Crystal; Symmetry; Case; Method; Surface energy [J/m2]
(110) SrCoGa surface; Imma; -; ML-r2SCAN; 0.64
(211) ScFe2 surface; Fd-3m; -; ML-r2SCAN; 2.10
(110) Hg2YRuNb4O15 surface; P4/mbm; -; ML-r2SCAN; 0.92
SrCaLa7Zn5; Fm-3m; (100) surface; ML-r2SCAN; 0.78
(130) Sc4In8Ga3Si surface; Cmcm; -; ML-r2SCAN; 0.83
(100) Ti3Ru2Ge3 surface; Amm2; -; ML-r2SCAN; 1.61
(10-10) Ba5W4O15 surface; P63/mmc; -; ML-r2SCAN+rVV10; 1.02
(012) NbZn2 surface; Pnma; -; ML-r2SCAN; 1.95
(112) SrAcAlGeO6 surface; P21/m; -; ML-r2SCAN; 1.36
Y2Ni4CuSb3; P-4m2; (001) surface; ML-r2SCAN; 1.28
(001) ReRu2 surface; C2/m; -; ML-r2SCAN; 2.90
(001) CaAg16Zn7Ti8O32 surface; I-4; -; ML-r2SCAN; 0.88